interface of In0.6875Al0.0625Ga0.25As with HgxCd1−xS (x = 0.25) on InP(001) | ML-HSE06+SOC (remark: this method failed a lab check) | conduction band offset (second layer relative to the first layer) -0.13 eV
interface of InxGa1−xAs (x = 0.875) with Zn0.1875Cd0.8125Se0.75Te0.25 on AlP0.4375Sb0.5625(001) | ML-HSE06+SOC (remark: this method failed a lab check) | conduction band offset (second layer relative to the first layer) 0.34 eV
interface of InxGa1−xP (x = 0.625) with AlAs1−xPx (x = 0.375) on GaP(001) | ML-HSE06+SOC (remark: this method failed a lab check) | conduction band offset (second layer relative to the first layer) -0.27 eV
interface of Si1−xGex (x = 0.78125) with GaAs on GaAs(110) | ML-HSE06+SOC (remark: this method failed a lab check) | conduction band offset (second layer relative to the first layer) 0.02 eV
interface of MgS1−xTex (x = 0.625) with In0.625Al0.375As0.75P0.25 on InAs0.875P0.125(001) | ML-HSE06+SOC (remark: this method failed a lab check) | conduction band offset (second layer relative to the first layer) -0.96 eV
interface of In0.1875Al0.8125As0.375P0.625 with AlAs1−xPx (x = 0.1875) on AlAs(001) | ML-HSE06+SOC (remark: this method failed a lab check) | conduction band offset (second layer relative to the first layer) 0.03 eV
interface of MgS with In0.5Ga0.5As0.75P0.25 on InAs0.625P0.375(001) | ML-HSE06+SOC (remark: this method failed a lab check) | conduction band offset (second layer relative to the first layer) -1.12 eV
interface of InxGa1−xAs (x = 0.5) with InxGa1−xP (x = 0.9375) on GaAs(001) | ML-HSE06+SOC (remark: this method failed a lab check) | conduction band offset (second layer relative to the first layer) 0.21 eV
Si0.09375Ge0.90625/Sn on Si0.5Ge0.5(110) | ML-HSE06+SOC (remark: this method failed a lab check) | conduction band offset (second layer relative to the first layer) -0.32 eV
interface of Ge with Si1−xSnx (x = 0.03125) on Si0.75Ge0.25(110) | ML-HSE06+SOC (remark: this method failed a lab check) | conduction band offset (second layer relative to the first layer) -0.28 eV
In0.375Ga0.625As0.0625Sb0.9375/In0.125Ga0.875Sb on In0.125Al0.875Sb(001) | ML-HSE06+SOC (remark: this method failed a lab check) | conduction band offset (second layer relative to the first layer) 0.08 eV
interface of In0.6875Al0.3125As0.75P0.25 with In0.0625Al0.375Ga0.5625As0.1875Sb0.8125 on GaAs0.375Sb0.625(001) | ML-HSE06+SOC (remark: this method failed a lab check) | conduction band offset (second layer relative to the first layer) 0.63 eV
interface of CdxMg1−xS (x = 0.875) with InxGa1−xP (x = 0.9375) on InP(001) | ML-HSE06+SOC (remark: this method failed a lab check) | conduction band offset (second layer relative to the first layer) 0.06 eV
In0.6875Al0.3125As0.75P0.25/In0.625Al0.375As0.875P0.125 on InP(001) | ML-HSE06+SOC (remark: this method failed a lab check) | conduction band offset (second layer relative to the first layer) 0.03 eV
interface of InxGa1−xAs (x = 0.375) with In0.3125Al0.1875Ga0.5As on In0.3125Al0.6875P(001) | ML-HSE06+SOC (remark: this method failed a lab check) | conduction band offset (second layer relative to the first layer) 0.27 eV
interface of HgxCd1−xSe (x = 0.625) with Al0.875Ga0.125As0.25Sb0.75 on InP(110) | ML-HSE06+SOC (remark: this method failed a lab check) | conduction band offset (second layer relative to the first layer) 1.32 eV
interface of In0.125Al0.3125Ga0.5625N with In0.125Al0.125Ga0.75N on GaN(0001) | ML-HSE06+SOC (remark: this method failed a lab check) | conduction band offset (second layer relative to the first layer) -0.20 eV
interface of InxGa1−xAs (x = 0.25) with Al0.125Ga0.875As0.9375Sb0.0625 on InAs(001) | ML-HSE06+SOC (remark: this method failed a lab check) | conduction band offset (second layer relative to the first layer) 0.21 eV
interface of AlN with MgxZn1−xO (x = 0.125) on ZnO(0001) | ML-HSE06+SOC (remark: this method failed a lab check) | conduction band offset (second layer relative to the first layer) -1.45 eV
Al0.5Ga0.5As/In0.5625Al0.3125Ga0.125As0.5Sb0.5 on GaSb(110) | ML-HSE06+SOC (remark: this method failed a lab check) | conduction band offset (second layer relative to the first layer) 0.28 eV
interface of InxAl1−xAs (x = 0.25) with InAs1−xPx (x = 0.6875) on AlAs0.55Sb0.45(001) | ML-HSE06+SOC (remark: this method failed a lab check) | conduction band offset (second layer relative to the first layer) -0.67 eV
interface of In0.8125Ga0.1875As0.3125P0.6875 with AlAs1−xSbx (x = 0.625) on GaSb(001) | ML-HSE06+SOC (remark: this method failed a lab check) | conduction band offset (second layer relative to the first layer) 0.83 eV
interface of In0.625Al0.25Ga0.125As with InxAl1−xAs (x = 0.8125) on GaSb(001) | ML-HSE06+SOC (remark: this method failed a lab check) | conduction band offset (second layer relative to the first layer) -0.07 eV
interface of AlAs1−xPx (x = 0.3125) with AlxGa1−xAs (x = 0.1875) on Ge(110) | ML-HSE06+SOC (remark: this method failed a lab check) | conduction band offset (second layer relative to the first layer) 0.14 eV
Ge/Al0.6875Ga0.3125As on Si(001) | ML-HSE06+SOC (remark: this method failed a lab check) | conduction band offset (second layer relative to the first layer) -0.10 eV
Si0.25Ge0.75/Ge0.96875Sn0.03125 on GaAs(001) | ML-HSE06+SOC (remark: this method failed a lab check) | conduction band offset (second layer relative to the first layer) -0.01 eV
interface of GaAs with In0.375Al0.625As0.5P0.5 on In0.1875Al0.1875Ga0.625As(110) | ML-HSE06+SOC (remark: this method failed a lab check) | conduction band offset (second layer relative to the first layer) 0.42 eV
interface of InxGa1−xP (x = 0.5) with Al0.5625Ga0.4375As0.6875P0.3125 on GaAs(001) | ML-HSE06+SOC (remark: this method failed a lab check) | conduction band offset (second layer relative to the first layer) 0.02 eV
interface of CdxZn1−xO (x = 0.125) with AlxGa1−xN (x = 0.0625) on Al0.3125Ga0.6875N(0001) | ML-HSE06+SOC (remark: this method failed a lab check) | conduction band offset (second layer relative to the first layer) 0.77 eV
interface of In0.875Ga0.125As0.875Sb0.125 with In0.875Al0.125As0.5Sb0.5 on InAs(001) | ML-HSE06+SOC (remark: this method failed a lab check) | conduction band offset (second layer relative to the first layer) 0.43 eV
interface of InxAl1−xAs (x = 0.875) with Al0.3125Ga0.6875As0.625Sb0.375 on InP(001) | ML-HSE06+SOC (remark: this method failed a lab check) | conduction band offset (second layer relative to the first layer) 0.66 eV
InAs0.6875Sb0.3125/Zn0.6875Mg0.3125Se on ZnSe(001) | ML-HSE06+SOC (remark: this method failed a lab check) | conduction band offset (second layer relative to the first layer) 0.74 eV